Learned estimates of DFT results for materials that may not exist (not simulated directly).

[ML-r²SCAN+rVV10] a-Si28.8La3.8Mg3.1Sr2.7O46.2N15.4 (remark: a learned potential made the glass): density ρ = 3.25 g/cm³
[ML-r²SCAN+rVV10] amorphous In57Sn29Zn14 oxide (remark: a learned potential made the glass): density ρ = 6.68 g/cm³
[ML-r²SCAN+rVV10] a-Al19.6Nb10.7Bi5.4O64.3 (remark: a learned potential made the glass): density ρ = 4.72 g/cm³
[ML-r²SCAN+rVV10] amorphous zinc-tellurium-selenium (28 at.% Zn, 63 at.% Te and 9 at.% Se) (remark: a learned potential made the glass): density ρ = 5.43 g/cm³
[ML-r²SCAN+rVV10] a-Hf24.1Ta4.2Zr4.2O67.4 (remark: a learned potential made the glass): density ρ = 8.83 g/cm³
[ML-r²SCAN+rVV10] a-IGTO (In:Ga:Sn = 55:31:14) (remark: a learned potential made the glass): density ρ = 6.41 g/cm³
[ML-DFT (r2SCAN)] amorphous cobalt-barium alloy (94 at.% Co and 6 at.% Ba) (remark: a learned potential made the glass): density ρ = 8.13 g/cm³
[ML-r²SCAN+rVV10] amorphous silicon-tellurium-sulfur (39 at.% Si, 36 at.% Te and 25 at.% S) (remark: a learned potential made the glass): density ρ = 3.37 g/cm³
[ML-r²SCAN+rVV10] amorphous Si48Al44Sr8 oxide (remark: a learned potential made the glass): density ρ = 2.72 g/cm³
[ML-r²SCAN+rVV10] amorphous antimony-tellurium-selenium (27 at.% Sb, 31 at.% Te and 42 at.% Se) (remark: a learned potential made the glass): density ρ = 5.43 g/cm³
[ML-r²SCAN+rVV10] a-In26Al5.2Zn4.4Sn4.4O60 (remark: a learned potential made the glass): density ρ = 6.35 g/cm³
[ML-DFT (r2SCAN)] amorphous Co68B24C8 (remark: a learned potential made the glass): density ρ = 8.01 g/cm³
[ML-DFT (r2SCAN)] amorphous zirconium-gold-phosphorus (27 at.% Zr, 23 at.% Au and 50 at.% P) (remark: a learned potential made the glass): density ρ = 7.76 g/cm³
[ML-r²SCAN+rVV10] a-Nb22.6K13.9O63.5 (remark: a learned potential made the glass): density ρ = 3.80 g/cm³
[ML-r²SCAN+rVV10] a-Si23.1Al9.1B1.7Nb1O65 (remark: a learned potential made the glass): density ρ = 2.40 g/cm³
[ML-r²SCAN+rVV10] a-Si37.6Mg2.8O22.6N36.9 (remark: a learned potential made the glass): density ρ = 2.85 g/cm³
[ML-r²SCAN+rVV10] amorphous Fe59Ba19La13Si9 oxide (remark: a learned potential made the glass): density ρ = 5.11 g/cm³
[ML-r²SCAN+rVV10] amorphous Ta81Si19 oxide (remark: a learned potential made the glass): density ρ = 6.49 g/cm³
[ML-r²SCAN+rVV10] a-Hf24Pb10.7Zr2.2O63.1 (remark: a learned potential made the glass): density ρ = 8.81 g/cm³
[ML-r²SCAN+rVV10] a-In18.4Sn11.4Hf4.8Al2.2O63.2 (remark: a learned potential made the glass): density ρ = 6.98 g/cm³
[ML-r²SCAN+rVV10] amorphous Mg49Lu23Al15La13 oxide (remark: a learned potential made the glass): density ρ = 5.33 g/cm³
[ML-r²SCAN+rVV10] amorphous indium-germanium-sulfur (15 at.% In, 24 at.% Ge and 61 at.% S) (remark: a learned potential made the glass): density ρ = 3.59 g/cm³
[ML-r²SCAN+rVV10] amorphous germanium-selenium-sulfur (42 at.% Ge, 13 at.% Se and 45 at.% S) (remark: a learned potential made the glass): density ρ = 3.58 g/cm³
[ML-r²SCAN+rVV10] amorphous indium-germanium-arsenic-selenium (22 at.% In, 17 at.% Ge, 8 at.% As and 53 at.% Se) (remark: a learned potential made the glass): density ρ = 5.15 g/cm³
[ML-r²SCAN+rVV10] a-Hf17.4P7.5Nb6.2O68.9 (remark: a learned potential made the glass): density ρ = 6.26 g/cm³
[ML-r²SCAN+rVV10] amorphous Pb79B21 oxynitride with 12% N (remark: a learned potential made the glass): density ρ = 7.35 g/cm³
[ML-r²SCAN+rVV10] amorphous tin-germanium-tellurium (8 at.% Sn, 34 at.% Ge and 58 at.% Te) (remark: a learned potential made the glass): density ρ = 5.61 g/cm³
[ML-DFT (r2SCAN)] amorphous cobalt-iron-phosphorus alloy (70 at.% Co, 12 at.% Fe and 18 at.% P) (remark: a learned potential made the glass): density ρ = 8.06 g/cm³
[ML-r²SCAN+rVV10] amorphous germanium-tellurium-selenium (54 at.% Ge, 10 at.% Te and 36 at.% Se) (remark: a learned potential made the glass): density ρ = 4.99 g/cm³
[ML-r²SCAN+rVV10] amorphous germanium-antimony-tellurium-selenium (6 at.% Ge, 17 at.% Sb, 70 at.% Te and 7 at.% Se) (remark: a learned potential made the glass): density ρ = 5.69 g/cm³
[ML-r²SCAN+rVV10] a-(Hf0.34Si0.33Ti0.33)O2 (remark: a learned potential made the glass): density ρ = 5.16 g/cm³
[ML-r²SCAN+rVV10] a-Si24.4B7.8Na4.8O63 (remark: a learned potential made the glass): density ρ = 2.19 g/cm³